ML estimates for real and hypothetical materials (not simulated directly).

ML-r²SCAN+rVV10 predicts that Ca<sub>2</sub>S<sub>4</sub>Sn (110) (P2<sub>1</sub>/c) has a predicted gap at face of 1.89 eV.
ML-DFT (r2SCAN) predicts that the (01-12) surface of BaIn2Sb2O7 (R32) has a predicted gap at face of 2.67 eV.
ML-DFT (r2SCAN) predicts that the (10-10) surface of SrV2O6 (P-31m) has a predicted gap at face of 1.99 eV.
ML-r²SCAN+rVV10 gives the (110) surface of RbAgCdSe2 (Cmme) a predicted gap at face of 1.91 eV.
ML-r²SCAN+U predicts that Cr<sub>2</sub>O<sub>12</sub>S<sub>3</sub> (100) (P2<sub>1</sub>/c) has a predicted gap at face of 2.44 eV.
ML-r²SCAN+U gives the (10-1) surface of NaHfF4 (P21/c) a predicted gap at face of 1.36 eV.
ML-DFT (r2SCAN) predicts that ordered Al<sub>0.5</sub>Ga<sub>0.5</sub>TlSe<sub>2</sub>O<sub>8</sub> (01-14) (P-3m1) has a predicted gap at face of 3.36 eV.
ML-r²SCAN+rVV10 gives BF<sub>5</sub>H<sub>3</sub>NaSi<sub>6</sub> (10-2) (P2<sub>1</sub>) a predicted gap at face of 1.97 eV.
ML-r²SCAN+rVV10 gives the (001) surface of Li2Cr2O7 (P-1) a predicted gap at face of 2.70 eV.
ML-r²SCAN+rVV10 gives I<sub>2</sub>Sn (10-10) (P-3m1) a predicted gap at face of 2.06 eV.
ML-DFT (r2SCAN) gives BiLaO<sub>6</sub>SrZn (010) (Pc) a predicted gap at face of 1.20 eV.
ML-DFT (r2SCAN) gives CO<sub>3</sub>Sr (01-18) (R-3c) a predicted gap at face of 4.94 eV.
ML-DFT (r2SCAN) gives Cs<sub>2</sub>N<sub>12</sub>Sb<sub>2</sub>Si<sub>5</sub>Zn<sub>2</sub> (100) (Pmn2<sub>1</sub>) a predicted gap at face of 1.51 eV.
ML-r²SCAN+rVV10 predicts that the (10-10) surface of Mg3Sr3As2P4 (P-62m) has a predicted gap at face of 0.19 eV.
ML-DFT (r2SCAN) predicts that the (110) surface of InTe (Pnnm) has a predicted gap at face of 0.60 eV.
ML-DFT (r2SCAN) predicts that the (103) surface of Fr2CuF6 (I4/mmm) has a predicted gap at face of 0.14 eV.
ML-DFT (r2SCAN) gives F<sub>8</sub>Hg<sub>2</sub>PbZn (111) (P2/m) a predicted gap at face of 2.50 eV.
ML-DFT (r2SCAN) gives F<sub>3</sub>SrV (010) (Cmc2<sub>1</sub>) a predicted gap at face of 1.20 eV.
ML-DFT (r2SCAN) gives GeSc<sub>2</sub>Se<sub>4</sub> (101) (P422) a predicted gap at face of 0.76 eV.
ML-r²SCAN+rVV10 gives S<sub>3</sub>SiSr (001) (Pnma) a predicted gap at face of 2.57 eV.
ML-r²SCAN+rVV10 gives the (10-1) surface of SiS (P21/c) a predicted gap at face of 0.49 eV.
ML-DFT (r2SCAN) gives F<sub>6</sub>IrTl<sub>3</sub> (011) (Immm) a predicted gap at face of 1.65 eV.
ML-DFT (r2SCAN) predicts that P<sub>2</sub>SnZn (110) (I-42d) has a predicted gap at face of 0.84 eV.
ML-r²SCAN+U predicts that O<sub>9</sub>Te<sub>3</sub>Ti<sub>4</sub> (001) (C2) has a predicted gap at face of 0.58 eV.
ML-DFT (r2SCAN) gives GeO<sub>5</sub>Zn<sub>2</sub> (110) (Imm2) a predicted gap at face of 1.89 eV.
ML-DFT (r2SCAN) predicts that the (010) surface of Zn2VO3(AsO4) (Cm) has a predicted gap at face of 2.51 eV.
ML-r²SCAN+rVV10 gives As<sub>2</sub>Zn<sub>3</sub> (10-11) (R-3) a predicted gap at face of 0.27 eV.
ML-DFT (r2SCAN) gives the (010) surface of Si(SO3)2 (P21/c) a predicted gap at face of 4.12 eV.
ML-DFT (r2SCAN) predicts that CaF<sub>2</sub> (010) (Pbcn) has a predicted gap at face of 7.35 eV.
ML-r²SCAN+rVV10 predicts that CsCuF<sub>4</sub> (010) (Cmc2<sub>1</sub>) has a predicted gap at face of 1.61 eV.
ML-r²SCAN+U predicts that the (100) surface of Cr2Ti6O15 (P-1) has a predicted gap at face of 1.43 eV.
ML-r²SCAN+rVV10 gives S<sub>2</sub>TeZn<sub>3</sub> (101) (P1) a predicted gap at face of 2.05 eV.